{"formula": "Pa-3 PtP2(110) on P21/c SrNb2O6(010)", "xc": "ML-r2SCAN+rVV10", "remark": "this method failed a lab check", "work of separation per unit area [J/m2]": 0.88}
{"formula": "K3OI(100)/tetragonal BaTiO3(100) interface, lattice match 2", "xc": "ML-r2SCAN+rVV10", "remark": "this method failed a lab check", "work of separation per unit area [J/m2]": 2.38}
{"formula": "NbC(100)/BaTe(100) interface", "xc": "ML-r2SCAN+rVV10", "remark": "this method failed a lab check", "work of separation per unit area [J/m2]": 0.65}
{"formula": "BaSnO3(110)/Rb2O(100) interface", "xc": "ML-r2SCAN+rVV10", "remark": "this method failed a lab check", "work of separation per unit area [J/m2]": 0.63}
{"formula": "cubic ZrO2(111)/SrP(10-10) interface", "xc": "ML-r2SCAN+rVV10", "remark": "this method failed a lab check", "work of separation per unit area [J/m2]": 1.10}
{"formula": "Co2MnSi(111)/Ag2BaSnSe4(010) interface, lattice match 2", "xc": "ML-r2SCAN+rVV10", "remark": "this method failed a lab check", "work of separation per unit area [J/m2]": 2.10}
{"formula": "Ti(0001)/Si2CN4(100) interface", "xc": "ML-r2SCAN+rVV10", "remark": "this method failed a lab check", "work of separation per unit area [J/m2]": 3.15}
{"formula": "P63/mmc Ru(10-10) on Fm-3m Al(100), fit 3", "xc": "ML-r2SCAN+rVV10", "remark": "this method failed a lab check", "work of separation per unit area [J/m2]": 4.98}
{"formula": "WS2(0001)/MgTiO3(0001) interface, lattice match 4", "xc": "ML-r2SCAN+rVV10", "remark": "this method failed a lab check", "work of separation per unit area [J/m2]": 0.44}
{"formula": "P42/n Nb3Si(100) on P4mm BaTiO3(100)", "xc": "ML-r2SCAN+rVV10", "remark": "this method failed a lab check", "work of separation per unit area [J/m2]": 2.62}
{"formula": "PtSe2(0001)/Ba2BiSbO6(0001) interface", "xc": "ML-r2SCAN+rVV10", "remark": "this method failed a lab check", "work of separation per unit area [J/m2]": 0.30}
{"formula": "hexagonal BN(0001)/As2Te3(100) interface", "xc": "ML-r2SCAN+rVV10", "remark": "this method failed a lab check", "work of separation per unit area [J/m2]": 0.27}
{"formula": "Al(100)/Hf5Te4(110) interface", "xc": "ML-r2SCAN+rVV10", "remark": "this method failed a lab check", "work of separation per unit area [J/m2]": 1.16}
{"formula": "Fm-3m LiCl(100) on Pm-3n Nb3Ge(100)", "xc": "ML-r2SCAN+rVV10", "remark": "this method failed a lab check", "work of separation per unit area [J/m2]": 0.72}
{"formula": "BaZnO2(01-12)/Ru2Si(001) interface", "xc": "ML-r2SCAN+rVV10", "remark": "this method failed a lab check", "work of separation per unit area [J/m2]": 2.09}
{"formula": "Gd2BiO2(001)/InGaAs2(112) [zincblende (110)] interface", "xc": "ML-r2SCAN+rVV10", "remark": "this method failed a lab check", "work of separation per unit area [J/m2]": 2.10}
{"formula": "Mg2Ge(111)/Ca4P2O(001) interface", "xc": "ML-r2SCAN+rVV10", "remark": "this method failed a lab check", "work of separation per unit area [J/m2]": 0.91}
{"formula": "Si3Ge(112) [diamond structure (110)]/rhombohedral MoS2(0001) interface", "xc": "ML-r2SCAN+rVV10", "remark": "this method failed a lab check", "work of separation per unit area [J/m2]": 0.36}
{"formula": "Fm-3m YSb(100) on Pm-3m SrTiO3(100)", "xc": "ML-r2SCAN+rVV10", "remark": "this method failed a lab check", "work of separation per unit area [J/m2]": 1.09}
{"formula": "Pm-3m ZrIr3(111) on P-3m1 Ba5Ta4O15(0001)", "xc": "ML-r2SCAN+rVV10", "remark": "this method failed a lab check", "work of separation per unit area [J/m2]": 1.19}
{"formula": "Te2SO7(010)/Cu2ZnGeS4(001) interface", "xc": "ML-r2SCAN+rVV10", "remark": "this method failed a lab check", "work of separation per unit area [J/m2]": 0.21}
{"formula": "Au(111)/CaGe2O5(10-1) interface, lattice match 2", "xc": "ML-r2SCAN+rVV10", "remark": "this method failed a lab check", "work of separation per unit area [J/m2]": 0.80}
{"formula": "Mo3B2(201)/Ta2O5(100) interface", "xc": "ML-r2SCAN+rVV10", "remark": "this method failed a lab check", "work of separation per unit area [J/m2]": 1.64}
{"formula": "TiN(100)/cubic GaN(110) interface", "xc": "ML-r2SCAN+rVV10", "remark": "this method failed a lab check", "work of separation per unit area [J/m2]": 1.44}
{"formula": "NbAs2(10-1)/BaSnO3(100) interface", "xc": "ML-r2SCAN+rVV10", "remark": "this method failed a lab check", "work of separation per unit area [J/m2]": 1.00}
{"formula": "MgGeN2(010)/CaHI(001) interface", "xc": "ML-r2SCAN+rVV10", "remark": "this method failed a lab check", "work of separation per unit area [J/m2]": 0.26}
{"formula": "W2C(101)/PtP2(100) interface", "xc": "ML-r2SCAN+rVV10", "remark": "this method failed a lab check", "work of separation per unit area [J/m2]": 3.64}
{"formula": "P42/mnm CrO2(101) on P21/c BaO2H2(10-1)", "xc": "ML-r2SCAN+rVV10", "remark": "this method failed a lab check", "work of separation per unit area [J/m2]": 1.13}
{"formula": "bcc W(100)/Ca2Ge(011) interface", "xc": "ML-r2SCAN+rVV10", "remark": "this method failed a lab check", "work of separation per unit area [J/m2]": 2.31}
{"formula": "LiCl(100)/NiSi(001) interface, lattice match 4", "xc": "ML-r2SCAN+rVV10", "remark": "this method failed a lab check", "work of separation per unit area [J/m2]": 0.45}
{"formula": "Ag(100)/Y3Ge5(010) interface", "xc": "ML-r2SCAN+rVV10", "remark": "this method failed a lab check", "work of separation per unit area [J/m2]": 1.69}
{"formula": "Pnma YF3(010) on P6/mmm HfB2(0001)", "xc": "ML-r2SCAN+rVV10", "remark": "this method failed a lab check", "work of separation per unit area [J/m2]": 1.28}